The following values are all machine-learning estimates of the named functional's results, rather than calculations or measurements. Some random noise has been added.

With the estimated r2SCAN functional, the segregation energy (minimum dopant energy over interface sites minus its energy within the semiconductor) for an interface between Ni3Ge and Si(110) containing one Al atom in place of a host Si atom (remark: an idealized interface) works out to about -1.39 eV.
Using estimated r2SCAN, we find that the minimum segregation energy (interface minus semiconductor interior, at the most favourable site) for a single Zn atom replacing Si at the Si(110) face beneath a layer of Cr3Ga (relaxed from COD 1524415) (remark: an idealized interface) is -1.8 eV.
For the energy of segregation (dopant at the optimal interface site minus dopant in the semiconductor) of the Fe_i defect where amorphous Dy0.6Hf0.4O1.7 meets SiGe3(001) (remark: an idealized interface; a learned potential made the glass), estimated r2SCAN yields -4.34 eV.
Q: What is the estimated r2SCAN segregation energy (dopant energy at the best interface site minus that inside the semiconductor) for the Ti_i defect at the PdSi/Ge(001) interface (remark: an idealized interface)? A: about -2.8 eV.
The short answer is that the estimated r2SCAN segregation energy (minimum dopant energy over interface sites minus its energy within the semiconductor) for a single Zn atom replacing Si at the TiB2 (AlB2 type)/Si(111) interface (remark: an idealized interface) is -1.51 eV.
We report the estimated r2SCAN segregation energy (minimum dopant energy over interface sites minus its energy within the semiconductor) for a single S atom replacing Ge at the Ge(111) face beneath a layer of Yb3Ge5 (AlB2 type with ordered vacancies) (remark: an idealized interface) as about -1.9 eV.
The entry for one Sc atom in an interstitial position at the interface that Si(001) forms with Nb (remark: an idealized interface) records the estimated r2SCAN solute segregation energy (energy with the dopant at its preferred interface site less that with it in the semiconductor) as -1.79 eV.
[estimated r2SCAN] The interfacial segregation energy for an interface between Ni3Ge and Si(111) containing an interstitial Fe atom (remark: an idealized interface) is -2.1 eV.
The interface segregation energy (lowest-energy interface site minus semiconductor bulk site) for N at a site normally held by Si placed at the TaRh3-on-Si(001) interface (remark: an idealized interface), according to estimated r2SCAN, is -3.2 eV.
For a single Sn atom replacing Ge at the boundary between Ge(001) and a film of Hf2Ni (remark: an idealized interface), estimated r2SCAN gives the interface segregation energy (referenced to the dopant inside the semiconductor, negative if the best interface site attracts it) as about -0.56 eV.
The estimated r2SCAN functional places the dopant segregation energy (positive if the dopant prefers the semiconductor interior to every interface site) for the ZrPt3/Ge(110) interface with Se on a host lattice site (remark: an idealized interface) at -1.7 eV.
This section concerns substitutional Be placed at the amorphous Dy2O3-on-SiGe(001) interface (remark: an idealized interface; a learned potential made the glass), whose segregation energy (best interface site versus semiconductor bulk, negative values favour pile-up) in estimated r2SCAN is about -1.5 eV.
The interfacial dopant segregation energy obtained with estimated r2SCAN for P on the Si sublattice at the boundary between Si(001) and a film of Ca (remark: an idealized interface) is -2.0 eV.
For one Bi atom in place of a host Ge atom at an interface site in the Eu (bcc)/Ge(001) stack (remark: an idealized interface), the estimated r2SCAN segregation energy (best interface site versus semiconductor bulk, negative values favour pile-up) is -1.2 eV.
Entry for C occupying one Si site at the plane of contact between LaRh3 and Si(111) (remark: an idealized interface): estimated r2SCAN energy of segregation (dopant at the optimal interface site minus dopant in the semiconductor) = about -1.4 eV.
Next is CuAl on Si(110) with S at a site normally held by Si at the interface (remark: an idealized interface), where estimated r2SCAN puts the minimum segregation energy (interface minus semiconductor interior, at the most favourable site) at about -2.3 eV.
Based on estimated r2SCAN, the segregation energy per atom (most stable interface position minus a position inside the semiconductor) for Bi substituting for Si at the Zn/Si(111) interface (remark: an idealized interface) is estimated at -2.0 eV.
Within estimated r2SCAN, the segregation energy (minimum dopant energy over interface sites minus its energy within the semiconductor) for the amorphous Ho2Si2O7/Si(001) heterointerface hosting an interstitial O atom (remark: an idealized interface; a learned potential made the glass) comes to -1.27 eV.
